Machine-learning estimates for possibly hypothetical materials (not calculations)

MnPd6Ag5 (space group Cmmm); ML-r²SCAN; spin polarisation of current: 26 %